{"formula": "Te2P12Ru3S", "sg": "Ibam", "case": "S_i center, under the most favorable growth conditions for the defect", "xc": "ML-r²SCAN+rVV10 with HSE06 band edges", "remark": "further charges may be stable", "energy of formation for net charge +2 with the electron chemical potential at the VBM [eV]": 1.54}
{"formula": "Ni4Nb2O9", "sg": "P6_3/m", "case": "Nb_Ni center, under the most favorable growth conditions for the defect", "xc": "ML-r²SCAN with HSE06 band edges", "remark": "further charges may be stable", "energy of formation for net charge +2 with the electron chemical potential at the VBM [eV]": -3.42}
{"formula": "ordered K0.125Na0.875AlSiO4", "sg": "P1", "case": "Ge_Si center, under the most favorable growth conditions for the defect", "xc": "ML-r²SCAN with HSE06 band edges", "remark": "further charges may be stable", "energy of formation for net charge +2 with the electron chemical potential at the VBM [eV]": -0.33}
{"formula": "Ga2Se3", "sg": "Cc", "case": "V_Se center, under the most favorable growth conditions for the defect", "xc": "ML-r²SCAN+rVV10 with HSE06 band edges", "remark": "further charges may be stable", "energy of formation for net charge +2 with the electron chemical potential at the VBM [eV]": 0.76}
{"formula": "SrCa4O5", "sg": "C2/m", "case": "Mn on Ca's site, in the growth that favours it most", "xc": "ML-r²SCAN with HSE06 band edges", "remark": "further charges may be stable", "energy of formation for net charge +2 with the electron chemical potential at the VBM [eV]": -3.39}
{"formula": "ZnTiO3", "sg": "R3c", "case": "Ru_Zn center, under the most favorable growth conditions for the defect", "xc": "ML-r²SCAN with HSE06 band edges", "remark": "further charges may be stable", "energy of formation for net charge +2 with the electron chemical potential at the VBM [eV]": -4.47}
{"formula": "ordered CaCd0.5Zn0.5S2", "sg": "I-42m", "case": "V_S center, under the most favorable growth conditions for the defect", "xc": "ML-r²SCAN with HSE06 band edges", "remark": "further charges may be stable", "energy of formation for net charge +2 with the electron chemical potential at the VBM [eV]": -1.57}
{"formula": "ordered Cd0.5Zn0.5Se", "sg": "Pmc2_1", "case": "Se_i center, under the most favorable growth conditions for the defect", "xc": "ML-r²SCAN with HSE06 band edges", "remark": "further charges may be stable", "energy of formation for net charge +2 with the electron chemical potential at the VBM [eV]": 1.19}
{"formula": "GaTaO4", "sg": "C2/m", "case": "O_i center, under the most favorable growth conditions for the defect", "xc": "ML-r²SCAN with HSE06 band edges", "remark": "further charges may be stable", "energy of formation for net charge +2 with the electron chemical potential at the VBM [eV]": -0.03}
{"formula": "BiCdO2Cl", "sg": "P4mm", "case": "C_O center, under the most favorable growth conditions for the defect", "xc": "ML-r²SCAN with HSE06 band edges", "remark": "further charges may be stable", "energy of formation for net charge +2 with the electron chemical potential at the VBM [eV]": 1.68}
{"formula": "ordered SrSe0.2S0.8", "sg": "I-4m2", "case": "Se_S center, under the most favorable growth conditions for the defect", "xc": "ML-r²SCAN with HSE06 band edges", "remark": "further charges may be stable", "energy of formation for net charge +2 with the electron chemical potential at the VBM [eV]": 0.32}
{"formula": "Cu2InGaS4", "sg": "I-4", "case": "In on Cu's site, in the growth that favours it most", "xc": "ML-r²SCAN with HSE06 band edges", "remark": "further charges may be stable", "energy of formation for net charge +2 with the electron chemical potential at the VBM [eV]": -0.64}
{"formula": "Y2WO6", "sg": "P2_12_12_1", "case": "Sb_W center, under the most favorable growth conditions for the defect", "xc": "ML-r²SCAN with HSE06 band edges", "remark": "further charges may be stable", "energy of formation for net charge +2 with the electron chemical potential at the VBM [eV]": 0.04}
{"formula": "Ru2Si3", "sg": "Pbcn", "case": "Ga_Si center, under the most favorable growth conditions for the defect", "xc": "ML-r²SCAN with HSE06 band edges", "remark": "further charges may be stable", "energy of formation for net charge +2 with the electron chemical potential at the VBM [eV]": 1.32}
{"formula": "ordered AgAlSe0.5S1.5", "sg": "C2", "case": "V_Se center, under the most favorable growth conditions for the defect", "xc": "ML-r²SCAN with HSE06 band edges", "remark": "further charges may be stable", "energy of formation for net charge +2 with the electron chemical potential at the VBM [eV]": 0.18}
{"formula": "As2O3", "sg": "Pccn", "case": "V_As center, under the most favorable growth conditions for the defect", "xc": "ML-r²SCAN with HSE06 band edges", "remark": "further charges may be stable", "energy of formation for net charge +2 with the electron chemical potential at the VBM [eV]": 2.39}
{"formula": "C26H28CoN6O8", "sg": "P-1", "case": "V_Co center, under the most favorable growth conditions for the defect", "xc": "ML-r²SCAN+rVV10 with HSE06 band edges", "remark": "further charges may be stable", "energy of formation for net charge +2 with the electron chemical potential at the VBM [eV]": 1.30}
{"formula": "MgBe3Te4", "sg": "I-42m", "case": "V_Te center, under the most favorable growth conditions for the defect", "xc": "ML-r²SCAN+rVV10 with HSE06 band edges", "remark": "further charges may be stable", "energy of formation for net charge +2 with the electron chemical potential at the VBM [eV]": 0.63}
{"formula": "ScNbO4", "sg": "P2/c", "case": "Sc_i center, under the most favorable growth conditions for the defect", "xc": "ML-r²SCAN with HSE06 band edges", "remark": "further charges may be stable", "energy of formation for net charge +2 with the electron chemical potential at the VBM [eV]": -4.37}
{"formula": "GeAs4S8", "sg": "F-43m", "case": "S_i center, under the most favorable growth conditions for the defect", "xc": "ML-r²SCAN+rVV10 with HSE06 band edges", "remark": "further charges may be stable", "energy of formation for net charge +2 with the electron chemical potential at the VBM [eV]": 0.35}
{"formula": "CaF2", "sg": "Pnma", "case": "O_F center, under the most favorable growth conditions for the defect", "xc": "ML-r²SCAN with HSE06 band edges", "remark": "further charges may be stable", "energy of formation for net charge +2 with the electron chemical potential at the VBM [eV]": -1.16}
{"formula": "ordered Sr0.5Ca0.5Te", "sg": "P4/nmm", "case": "vanadium replacing Ca, under the most favorable growth conditions for the defect", "xc": "ML-r²SCAN+rVV10 with HSE06 band edges", "remark": "further charges may be stable", "energy of formation for net charge +2 with the electron chemical potential at the VBM [eV]": 0.62}
{"formula": "Zn2GeCdSe4", "sg": "R-3m", "case": "V_Ge center, under the most favorable growth conditions for the defect", "xc": "ML-r²SCAN+rVV10 with HSE06 band edges", "remark": "further charges may be stable", "energy of formation for net charge +2 with the electron chemical potential at the VBM [eV]": 1.30}
{"formula": "CeCuSe2", "sg": "C2/m", "case": "V_Se center, under the most favorable growth conditions for the defect", "xc": "ML-r²SCAN+rVV10 with HSE06 band edges", "remark": "further charges may be stable", "energy of formation for net charge +2 with the electron chemical potential at the VBM [eV]": 1.33}
{"formula": "GaAs", "sg": "F-43m", "case": "V_As center, under the most favorable growth conditions for the defect", "xc": "ML-r²SCAN with HSE06 band edges", "remark": "further charges may be stable", "energy of formation for net charge +2 with the electron chemical potential at the VBM [eV]": 2.39}
{"formula": "ordered Sn0.75Ge0.25O2", "sg": "Immm", "case": "O_i center, under the most favorable growth conditions for the defect", "xc": "ML-r²SCAN with HSE06 band edges", "remark": "further charges may be stable", "energy of formation for net charge +2 with the electron chemical potential at the VBM [eV]": 2.98}
{"formula": "InTc3As12N", "sg": "P-1", "case": "Eu_In center, under the most favorable growth conditions for the defect", "xc": "ML-r²SCAN+rVV10 with HSE06 band edges", "remark": "further charges may be stable", "energy of formation for net charge +2 with the electron chemical potential at the VBM [eV]": 1.36}
{"formula": "LaY3Sb4O16", "sg": "P-1", "case": "Ni_Y center, under the most favorable growth conditions for the defect", "xc": "ML-r²SCAN with HSE06 band edges", "remark": "further charges may be stable", "energy of formation for net charge +2 with the electron chemical potential at the VBM [eV]": 0.56}
{"formula": "ZnV2O6", "sg": "C2/m", "case": "Zn_V center, under the most favorable growth conditions for the defect", "xc": "ML-r²SCAN with HSE06 band edges", "remark": "further charges may be stable", "energy of formation for net charge +2 with the electron chemical potential at the VBM [eV]": 2.56}
{"formula": "ordered Mg0.2Zn0.8S", "sg": "I-4", "case": "Zn_S center, under the most favorable growth conditions for the defect", "xc": "ML-r²SCAN+rVV10 with HSE06 band edges", "remark": "further charges may be stable", "energy of formation for net charge +2 with the electron chemical potential at the VBM [eV]": -0.89}
{"formula": "Sr2Ca4Se3S3", "sg": "C2/c", "case": "Ca_i center, under the most favorable growth conditions for the defect", "xc": "ML-r²SCAN with HSE06 band edges", "remark": "further charges may be stable", "energy of formation for net charge +2 with the electron chemical potential at the VBM [eV]": -1.44}
{"formula": "SrS", "sg": "Fm-3m", "case": "V_Sr center, under the most favorable growth conditions for the defect", "xc": "ML-r²SCAN with HSE06 band edges", "remark": "further charges may be stable", "energy of formation for net charge +2 with the electron chemical potential at the VBM [eV]": 2.26}